Machine-learning estimates, not calculations

Q: What does ML-estimated r2SCAN+rVV10 give for tetragonal Y2Ge2O7 (001) on top of monoclinic HgCdO2 (11-1)?
A: The work of separation is 1.3 J/m².

Task: estimate the ML-estimated r2SCAN+rVV10 result for Fm-3m ErSb(100) on Pm-3m NbO(100).
Answer: work of separation 2.8 J/m²